Ba-La-Au compound Ba₂La₃Au₂ [Pmm2, no. 25] by ML-r2SCAN → free-carrier plasma frequency 2.0 eV
Sc-Os compound Sc₄Os [Cmm2, no. 35] by ML-r2SCAN → shear modulus 36 GPa
strontium gallium niobium oxide Sr₂GaNbO₆ [P2₁/c, no. 14], W(Nb) by ML-HSE06 (remark: further charges may be stable) → acceptor ionization energy (0/1−) 4.4 eV
gallium phosphide GaP [F4̄3m, no. 216], Gaᵢ by ML-HSE06 (remark: further charges may be stable) → charge-state transition level (1+/0) referenced to the VBM 2.3 eV